Machine-learning estimates, not calculations

Formula  Theory  Remark  Ideal work of separation [J/m2]
CaTi2O4 (021) [Cmcm]/Li (110) [Im-3m]  ML-r2SCAN+rVV10  -  2.15
NiSi2 (110) [Fm-3m]/Tb (10-10) [P6_3/mmc]  ML-r2SCAN+rVV10  -  3.66
Ti3Ge (110) [I-4]/HfMo2 (110) [Fd-3m]  ML-r2SCAN+rVV10  -  3.98
BaAl2O4 (0001) [P6_322]/ZnGeO3 (0001) [R-3]  ML-r2SCAN+rVV10  -  2.59
HoAs (100) [Fm-3m]/SnO (001) [P4/nmm]  ML-r2SCAN+rVV10  this method failed a lab check: work of separation  0.52
ThTe (110) [Pm-3m]/MoN (10-10) [P6_3mc]  ML-r2SCAN+rVV10  -  2.97
AgCl (100) [Fm-3m]/KNiF3 (100) [Pm-3m]  ML-r2SCAN+rVV10  -  0.83
In (110) [I4/mmm]/CrB4 (101) [Pnnm]  ML-r2SCAN+rVV10  -  1.77
Cr (100) [Im-3m]/Al4CO4 (010) [Cmc2_1]  ML-r2SCAN+rVV10  this method failed a lab check: work of separation  1.06
LiH (100) [Fm-3m]/Cu2CdSiTe4 (001) [I-42m]  ML-r2SCAN+rVV10  -  0.57
Co (0001) [P6_3/mmc]/Hf (0001) [P6_3/mmc]  ML-r2SCAN+rVV10  -  4.68
Ac (100) [Fm-3m]/NbC (100) [Fm-3m]  ML-r2SCAN+rVV10  -  1.95
Cmcm VB(010) on Pm-3m RbCaF3(100)  ML-r2SCAN+rVV10  this method failed a lab check: work of separation  0.81
Pm-3m RuAl(110) on P4/mmm MnAl(201)  ML-r2SCAN+rVV10  -  3.51
Y5Si3 (10-10) [P6_3/mcm]/AgLaOS (102) [P4/nmm]  ML-r2SCAN+rVV10  this method failed a lab check: work of separation  2.21
Ta6S (100) [C2/c]/Ge2ON2 (110) [Cmc2_1]  ML-r2SCAN+rVV10  this method failed a lab check: work of separation  3.13
Zr (10-11) [P6_3/mmc]/CoGa3 (001) [P4_2/mnm]  ML-r2SCAN+rVV10  -  3.72
ZnF2 (100) [P4_2/mnm]/NaI (110) [Fm-3m]  ML-r2SCAN+rVV10  -  0.64
Al (100) [Fm-3m]/MoB2 (10-14) [R-3m]  ML-r2SCAN+rVV10  -  2.78
I4/mmm OsAl2(101) on C2221 BaNb2O6(001)  ML-r2SCAN+rVV10  -  2.02
Pt (001) on top of BaO (110)  ML-r2SCAN+rVV10  this method failed a lab check: a work of adhesion's change between two substrates  1.62
CdSnAs2 (110) [I-42d]/GeTe (11-20) [R3m]  ML-r2SCAN+rVV10  -  0.83
ZnTe (110) [F-43m]/Ba2ZnBi2 (010) [Ibam]  ML-r2SCAN+rVV10  -  0.45
Pm-3m ZrRu(110) on Fd-3m YRh2(110)  ML-r2SCAN+rVV10  -  3.85
BaBiO3 (111) [C2/m]/RbTbSe2 (10-14) [R-3m]  ML-r2SCAN+rVV10  -  0.89
Ta4AlC3 (0001) [P6_3/mmc]/Li2S (111) [Fm-3m]  ML-r2SCAN+rVV10  this method failed a lab check: work of separation  0.76
Pm-3m LiTl(100) on P4/mmm CuAu(110)  ML-r2SCAN+rVV10  -  1.98
P42/mnm TaO2(101) on Fm-3m PtSn2(110)  ML-r2SCAN+rVV10  -  1.18
ZrB12 (110) [Fm-3m]/VRh3 (110) [Pm-3m]  ML-r2SCAN+rVV10  -  5.37
Tm (0001) [P6_3/mmc]/BaAgP (0001) [P6_3/mmc]  ML-r2SCAN+rVV10  this method failed a lab check: work of separation  1.26
Ti3AlC (100) [Pm-3m]/Pt (100) [Fm-3m]  ML-r2SCAN+rVV10  -  5.41
YMg (100) [Pm-3m]/NbP (001) [I4_1md]  ML-r2SCAN+rVV10  -  3.17